- SrGa₂O₄ (strontium gallate) (space group Pnma, No. 62), (101) surface plane: ML-r2SCAN mean tensile surface stress (τ11 + τ22)/2 0.68 N/m
- LaYPdS₅ (space group Pca2₁, No. 29): ML-r2SCAN+rVV10 predicted Eg^dir 0.60 eV
- delafossite PtCoO₂(011̄2)/cubic GaAs(100) stack, lattice match 4: ML-r2SCAN+rVV10 minimum distance across the interface d_min 1.95 angstrom
- Na₂Rb₂P₂S₆ (space group C2/m, No. 12): ML-r2SCAN+rVV10 atomization energy per atom 3.52 eV per atom